Formula; Space group; System; Functional; Remark; Result
CuGaSTe; Cc, no. 9; rhodium incorporated on the tellurium sublattice, in the growth that favours it most; ML-r2SCAN with HSE06 band edges; further charges may be stable; formation energy with Fermi level in mid gap 2.10 eV
Ru (0001)/PdSe2 monolayer; -; -; ML-r2SCAN+rVV10 with HSE06 band edges; this method failed a lab check; electron barrier 1.07 eV
Li4CdIn2Ag2; R-3m; -; ML-r²SCAN; -; resistivity at 300 K 9.9 μΩ cm
Ag6Se3Sr9Zr2; P4/nmm, no. 129; -; ML-r²SCAN; -; formation energy -0.76 eV/atom
pyrite-type PdAs2 (100)/hexagonal K3As (0001) stack; -; -; ML-r2SCAN+rVV10 with HSE06 band edges; this method failed a lab check; electron barrier 0.25 eV
CaInO6TiY; Pc, no. 7; -; ML-r²SCAN; -; bulk modulus 175 GPa
GeN4TiZn2; I-4, no. 82; lithium incorporated on the zinc sublattice, in the growth that favours it most; ML-r2SCAN with HSE06 band edges; further charges may be stable; formation energy with Fermi level in mid gap 1.05 eV
Ti2CCl2/ZrS3 monolayer; -; -; ML-r2SCAN+rVV10 with HSE06 band edges; this method failed a lab check; electron barrier 0.23 eV
Fm-3m Pd(111) on P4/nmm SnO(001); -; -; ML-r2SCAN+rVV10; this method failed a lab check; work of separation 2.20 J/m²
AlBr2O14ScSe2; P21/c, no. 14; -; ML-r²SCAN; -; estimated band gap 4.20 eV
FrNaTe; P4/nmm, no. 129; francium-on-sodium antisite, in the growth that favours it most; ML-r2SCAN+rVV10 with HSE06 band edges; further charges may be stable; formation energy with Fermi level in mid gap 0.72 eV
HfTi5N5; C2/m; (010) surface; an ML model of the study of adsorption in HSE06+D4 (starting from r2SCAN's structures); -; adsorption energy of H by HSE06+D4 -0.77 eV
ZnO (0001) with a Rh2P overlayer; -; -; ML-r2SCAN with HSE06 band edges; this method failed a lab check; electron barrier -0.32 eV
CoNbPC metallic glass (atomic ratio Co:Nb:P:C = 60:6:24:10); -; -; ML-r²SCAN; a learned potential made the glass; density 7.52 g/cm³
Al16Ca6Ir7; Fm-3m, no. 225; -; ML-r²SCAN; -; bulk modulus 119 GPa
BaSb16Sn8Zn7; I-4, no. 82; -; ML-HSEsol; -; estimated band gap 0.30 eV